Rough figures, taken from calculations and perturbed at random

* cubic GaAs, S_As-Zn_Ga pair: approximate HSE06 binding energy (positive if they attract) (S_As(+1) + Zn_Ga(-1) → S_As–Zn_Ga(0)) 0.83 eV
* hafnon, HfSiO4, first-neighbour pair formed by the V_Si defect and substitutional Ti on the Hf site: approximate HSE06 (remark: Ti_Hf–v_Si can rearrange into a lower defect) thermodynamic -1/-3 level above the valence band 3.4 eV
* wurtzite AlN, Ge_Al-Mg_Al pair: approximate HSE06 binding energy of the +1 complex 0.24 eV
* α-Al2O3, Si on the Al sublattice immediately neighbouring substitutional C on the O site: approximate HSE06 thermodynamic -1/-3 level above the valence band 7.63 eV
* monoclinic HfO2, carbon at an oxygen site next to tungsten substituting for hafnium: approximate HSE06 (remark: C_O–W_Hf can rearrange into a lower defect) position of the 0/-1 level above the VBM 4.39 eV
* SiC (F-43m), Na migration by the interstitial mechanism, 3C, charge +1: approximate r2SCAN migration barrier (in all three dimensions) 1.75 eV
* zircon, ZrSiO4, substitutional C on the O sublattice diffusing with a O vacancy carrying total charge 0: approximate r2SCAN (remark: In r2SCAN a form with the empty site further from the guest, or the host further rearranged, lies up to 0.8 eV below the lowest compact form) diffusion barrier (along [1 0 0]) 1.31 eV
* wurtzite ZnO, Ga_Zn-V_Zn pair with charge -1: approximate r2SCAN kinetic barrier to long-range diffusion (within the (0 0 1) plane) 1.73 eV
* diamond cubic Si, carbon atom occupying a silicon site paired with sulfur on the silicon site: approximate HSE06 pair binding energy for a Fermi level at mid-gap 0.64 eV
* bulk hexagonal BN, complex of aluminum at a boron site and aluminum on the boron site: approximate HSE06 (remark: Al_B–Al_B(-1) has rearranged away from the named sites) binding energy of the pair in charge state -1 0.9 eV
* wurtzite GaN, As_N-In_Ga complex: approximate HSE06 +1/0 charge-state transition energy above the VBM 0.12 eV
* monoclinic ZrO2 (P21/c), scandium at a zirconium site paired with a Sc_Zr substitution: approximate HSE06 stabilization energy of the pair in Sc_Zr(0) + Sc_Zr(0) → Sc_Zr–Sc_Zr(0) 1.53 eV
* CaF2 (Fm-3m), first-neighbour pair formed by F at an interstitial site and the F interstitial: approximate HSE06 (remark: the host may rearrange around F_i(+1)) Fermi-level-dependent binding energy at the host's own trapped hole's level -0.02 eV
* alpha-quartz SiO2, Ga_Si-N_O pair: approximate HSE06 (remark: the host may rearrange around Ga_Si–N_O(+3); Ga_Si–N_O(+3) may not be converged) binding energy (attraction positive) for Ga_Si(+1) + N_O(+1) + h⁺ → Ga_Si–N_O(+3) 4.04 eV
* InGaZnO4, interstitial Be in charge state +2, ordered crystalline: approximate r2SCAN migration energy (along [0 1 0]) 1.34 eV
* zinc-blende GaP, 1NN complex of a vacancy left by a missing P atom with Cd on the Ga sublattice: approximate HSE06 ε(0/-1) − E_V 1.81 eV
* β-Si3N4, C-on-N substitution immediately neighbouring an interstitial O atom: approximate HSE06 binding energy of the complex formed via C_N(-1) + O_i(0) → C_N–O_i(-1) 2.75 eV
* bixbyite In2O3, Sn on In's site next to interstitial O: approximate HSE06 position of the +2/+1 level above the VBM 0.34 eV
* β-Ga2O3, Ge on the Ga sublattice in the first coordination shell of the Hf_Ga substitutional defect: approximate HSE06 defect-pair binding energy for Ge_Ga(+1) + Hf_Ga(+1) → Ge_Ga–Hf_Ga(+2) -0.35 eV
* diamond, In_C–V_C pair in charge state +1: approximate r2SCAN (remark: At the highest saddle the closed shell isn't the lowest electronic state) energy barrier for diffusion (excluding formation) (in all three dimensions) 11.24 eV
* La2O3 (P-3m1), Hf_La bound to a nearest-neighbour La vacancy [-2], hexagonal: approximate r2SCAN long-range migration barrier (within the (0 0 1) plane) 2.06 eV
* quartz-type GeO2, N occupying one O site next to the H interstitial: approximate HSE06 fixed-charge binding energy (q = 0) 3.07 eV
* Si2N2O (Cmc21), nearest-neighbor pair of a H_i interstitial and a B_Si substitution: approximate HSE06 (remark: B_Si–H_i(-2) is lower with its parts further apart) complex binding energy for total charge -2 -0.74 eV
* anatase TiO2 (I41/amd), substitutional Al on the Ti sublattice next to Mg replacing a Ti atom: approximate HSE06 association energy for Al_Ti(-1) + Mg_Ti(-2) → Al_Ti–Mg_Ti(-3) -0.09 eV
* Cu2O (Pn-3m), Zn on Cu's site next to Zn on Cu's site: approximate HSE06 pair binding energy (Zn_Cu(+1) + Zn_Cu(+1) → Zn_Cu–Zn_Cu(+2)) -0.61 eV
* tungstenite (WS2) (P63/mmc), C on the S sublattice and O occupying one S site on neighbouring sites: approximate HSE06 (remark: C_S–O_S(0) has its parts in two layers) neutral binding energy 0.32 eV
* zinc telluride (ZnTe), vanadium diffusing interstitially, 2+ charge state, unpaired electrons: 3: approximate HSE06 (remark: The search reached its limit of time before it had tried every likely hop, so a lower path is likelier than usual) migration barrier (in all three dimensions) 1.74 eV
* YOF, mobile interstitial Mn in the +3 charge state, rhombohedral, unpaired electrons: 4: approximate HSE06 (remark: r2SCAN's barrier changed by +0.32 eV from the smaller supercell to the larger, so it may not be converged in the cell's size; In r2SCAN a form with the displaced host atom further from the guest, or the host further rearranged, lies up to 0.4 eV below the lowest compact form; In r2SCAN the search met a form with two or more host atoms on other elements' sites, 2.9 eV under the path's top; The r2SCAN search in 96 sites also met a path whose top is at only about 2.0 eV; The lowest form's or the saddle's largest moves, in the smaller cell and then in HSE06, add up to over 0.8 Å, so HSE06's value is less sure) migration enthalpy (within the (0 0 1) plane) 2.55 eV
* rock-salt MgO, +4 state of Hf_int: approximate r2SCAN (remark: 1 of the search's elastic bands or relaxations gave no result, which could hide a lower path; r2SCAN's barrier changed by +1.18 eV from the smaller supercell to the larger, so it may not be converged in the cell's size; In r2SCAN another form that isn't compact lies up to 0.4 eV below the one that the barrier counts from) energy barrier for diffusion (excluding formation) (in all three dimensions) 3.77 eV
* wurtzite BeO, Li on Be's site next to Li on Be's site: approximate HSE06 position of the 0/-1 level above the VBM 0.9 eV
* SnO2, substitutional Cl on the O sublattice diffusing with a O vacancy, q = +1, rutile: approximate r2SCAN (remark: The lowest form has the vacancy as far from the guest as the definition allows, so they may repel, and be kept together only by the definition) migration energy (along [0 0 1]) 3.83 eV